* YVFe<sub>10</sub>Co (Imm2, orthorhombic): ML-DFT-r2SCAN ε<sub>1</sub> at 633 nm -2.0
* Sr2Mg4CoSi3 (P-4m2): ML-DFT-r2SCAN ε<sub>1</sub> at 633 nm 7.7
* Y<sub>4</sub>Mn<sub>3</sub>AlPt (Pm-3n, cubic): ML-DFT-r2SCAN ε<sub>1</sub> at 633 nm -2.7
* Sc3NiGa3 (C2/m): ML-DFT-r2SCAN ε<sub>1</sub> at 633 nm -1.7
* Y3PAs2 (Immm): ML-r2SCAN+rVV10 ε<sub>1</sub> at 633 nm 8.9
* LaIrCuSi<sub>2</sub> (I-4m2, tetragonal): ML-DFT-r2SCAN ε<sub>1</sub> at 633 nm -1.6
* Hf<sub>6</sub>ZrCo<sub>4</sub>Ge<sub>2</sub>Pt<sub>5</sub> (Cm, monoclinic): ML-DFT-r2SCAN ε<sub>1</sub> at 633 nm 8.7
* Y<sub>3</sub>Hf<sub>4</sub>Zr (Pmm2, orthorhombic): ML-DFT-r2SCAN ε<sub>1</sub> at 633 nm 1.1
* NbAlNiMn (Cmme, orthorhombic): ML-DFT-r2SCAN ε<sub>1</sub> at 633 nm 3.7
* Ca<sub>3</sub>Ag<sub>8</sub>Fe<sub>3</sub> (P4/nmm, tetragonal): ML-DFT-r2SCAN ε<sub>1</sub> at 633 nm -11.7
* Ru<sub>4</sub>PtIn<sub>5</sub> (P4/mmm, tetragonal): ML-DFT-r2SCAN ε<sub>1</sub> at 633 nm 1.5
* YAg (Pm-3m): ML-DFT-r2SCAN ε<sub>1</sub> at 633 nm -3.6
* Ca11LaTi3Al3Ru (P4/nmm): ML-DFT-r2SCAN ε<sub>1</sub> at 633 nm -5.3
* Zr<sub>5</sub>MnFe<sub>6</sub>Ni<sub>4</sub>Ru<sub>2</sub> (P1, triclinic): ML-DFT-r2SCAN ε<sub>1</sub> at 633 nm -0.4
* La<sub>3</sub>AlPd<sub>2</sub> (Fm-3m, cubic): ML-r2SCAN+rVV10 ε<sub>1</sub> at 633 nm -2.8
* NbPd<sub>2</sub>Mo (Fm-3m, cubic): ML-DFT-r2SCAN ε<sub>1</sub> at 633 nm -5.3